Wherever a method is named below, the value is a machine-learned estimate of what it would give, not a calculation or measurement. Some random noise has been added.

As for a substitutional Sr atom with an extra Ti atom between lattice sites as its nearest neighbour in Ge, the binding energy (drop in energy from two distant neutral defects to one neutral pair) with ML-HSE06 comes out at 2.62 eV.
Applied to the Sn4V complex in silicon after capturing Ta at an interstitial site (remark: all defects neutral), ML-HSE06 gives the interstitial trapping energy as 1.70 eV.
ML-HSE06 predicts the incremental binding energy (separate cluster and interstitial minus the combined complex, all neutral) for a single Nb interstitial attached to a vacant site bordered by three Si in substitutional positions in Ge (Fd-3m) to be 3.5 eV.
We report the ML-HSE06 binding energy (drop in energy from two distant neutral defects to one neutral pair) for the nearest-neighbour pair of one Pt atom in an interstitial position and one Mo atom in place of a host Si atom in Si as 1.8 eV.
